{"compound": "ZnSiAsP", "space_group": "I212121, #24", "system": "C_As", "method": "ML-HSE", "remark": "further charges may be stable", "transition level above valence band (0/-1) [eV]": 0.03}